ML estimates for possibly hypothetical materials.

ML-r2SCAN predicts that the BaO4Zn3(010) surface [C2221] has an ionisation energy of 4.76 eV.

ML-r2SCAN+U gives the K2MnO7Ta2(010) surface [C2/c] an ionisation energy of 3.51 eV.

ML-r2SCAN predicts that the Cs3S4V(101) surface [Pnma] has an ionisation energy of 4.27 eV.

ML-r2SCAN predicts that the AlNaTe2(100) surface [C2] has an ionisation energy of 5.37 eV.

ML-r2SCAN predicts that the (100) surface of TlCoW2O8 [P2/c] has an ionisation energy of 5.88 eV.

ML-r2SCAN gives the BeTe2Zn(010) surface [Cm] an ionisation energy of 5.46 eV.

ML-r2SCAN gives the Al26P27Y(110) surface [F-43m] an ionisation energy of 5.94 eV.

ML-r2SCAN gives the AlHg2RbTe4(10-12) surface [P3121] an ionisation energy of 5.08 eV.

ML-r2SCAN+rVV10 gives the CaF5Tl(001) surface [C2/c] an ionisation energy of 9.00 eV.

ML-r2SCAN predicts that the (221) surface of LaSi2P6 [Cmc21] has an ionisation energy of 4.85 eV.

ML-r2SCAN+rVV10 predicts that the B3O2S4Y(11-1) surface [P1] has an ionisation energy of 6.29 eV.

ML-r2SCAN gives the CuGaGe2O6(11-1) surface [C2/c] an ionisation energy of 5.73 eV.

ML-r2SCAN gives a (011) slab of caesium tetrachloroaluminate (CsAlCl4) [P21/c] an ionisation energy of 7.67 eV.

ML-r2SCAN+rVV10 gives the Cs4O5Sc2(001) surface [P-1] an ionisation energy of 2.64 eV.

ML-r2SCAN+rVV10 gives the Cs3HS2(001) surface [P21/c] an ionisation energy of 2.74 eV.

ML-r2SCAN+rVV10 gives the CdGaPS(11-20) surface [R3m] an ionisation energy of 5.89 eV.

ML-r2SCAN gives the BaF6Mg2(10-11) surface [P-31m] an ionisation energy of 8.40 eV.

ML-r2SCAN gives the (101) surface of CsGaO2 [I-42d] an ionisation energy of 3.37 eV.

ML-r2SCAN+rVV10 gives the PaS4Sr2(100) surface [Pbam] an ionisation energy of 3.39 eV.

ML-r2SCAN+D4 predicts that the AlSeSi(0001) surface [R-3m] has an ionisation energy of 5.10 eV.

ML-r2SCAN predicts that the ordered Cd0.5Hg0.5F2(11-1) surface [P21/c] has an ionisation energy of 8.11 eV.

ML-r2SCAN predicts that the (110) surface of Sr2Ga5O9 [C2/m] has an ionisation energy of 5.15 eV.

ML-r2SCAN predicts that the GaGeH3CO3(100) surface [P-1] has an ionisation energy of 6.56 eV.

ML-r2SCAN predicts that the Ge2LiP3(20-1) surface [Cc] has an ionisation energy of 4.99 eV.